A fitted model's guesses for materials that may not exist (not calculations):

When Al3GaW6O24 in Ia-3d is calculated with ML-r2SCAN meta-GGA, the predicted bandgap energy is 4.7 eV.
We ran ML-r2SCAN meta-GGA on Ca4 O5 Sn1 in R-3m, No. 166 (remark: without LO-TO splitting) and found that its ω_max(Γ) is 519 cm⁻¹.
When Ag4 Nd3 Sn4(121) in Immm, No. 71 is calculated with ML-r2SCAN meta-GGA, the DFT-r2SCAN adsorption energy of atomic hydrogen is -0.3 eV.
We ran ML-r2SCAN meta-GGA on Al2 Ca6 N1 in Fm-3m, No. 225 and found that its rigidity modulus is 21 GPa.
When RhTe2/1L-HfS2 is calculated with ML-r2SCAN+rVV10 with HSE06 band edges (remark: this method failed a lab check), the Ec − EF at the interface is 0.3 eV.
When DyMg7Zr9Mn24Cr3 in P-6 is calculated with ML-r2SCAN meta-GGA, the plasma frequency ωp is 1.4 eV.
We ran ML-r2SCAN+rVV10 with HSE06 band edges on SrCO3 (001)/InPO4 (001) and found that its valence band offset of the film with respect to the substrate is -0.9 eV.
We ran an ML model of a dielectric-dependent hybrid + SOC on the β-In0.25Ga1.75O3–β-Al0.25In0.5Ga1.25O3 heterointerface, strained to β-Ga2O3 (−201) (remark: this method failed a lab check) and found that its conduction band offset of the second layer with respect to the first layer is 0.0 eV.
When a neutral O-site vacancy (V_O) in Ac1 Ba1 Br1 O2 in I4mm, No. 107 (O-rich limit) is calculated with ML-r2SCAN meta-GGA, the formation energy E_f is 6.3 eV.
We ran ML-r2SCAN meta-GGA on a-Al2O3 with a Co3Ba overlayer, with 2 O/nm² at the interface (remark: a learned potential made the glass) and found that its work of separation with slabs frozen at the interface geometry is 1.8 J/m^2.
When Cd (0001) deposited on LaInO3 (010) is calculated with ML-r2SCAN+rVV10 (remark: this method failed a lab check), the work of separation is 1.8 J/m^2.
We ran ML-r2SCAN+rVV10 on the LaI2 homobilayer (remark: this method failed a lab check) and found that its work of separation is 0.21 J/m^2.
We ran ML-r2SCAN with HSE06 band edges on a Ca-on-Ga antisite defect (Ca_Ga) in Ca1 Ga2 S4 in C2/m, No. 12 (optimal growth conditions for forming the defect) (remark: further charges may be stable) and found that its defect formation enthalpy with the Fermi energy at midgap is 1.1 eV.
We ran ML-HSE06 hybrid DFT on H5 Li5 O15 Pb2 Te3 in P-1, No. 2 and found that its predicted bandgap energy is 4.4 eV.
When Au1 Ba1 Ga1 S3(010) in Cm, No. 8 is calculated with ML-r2SCAN+rVV10, the ionisation energy is 5.2 eV.
When Au2 Y1 in Imma, No. 74 is calculated with ML-r2SCAN meta-GGA (remark: without LO-TO splitting), the ω_max(Γ) is 159 cm⁻¹.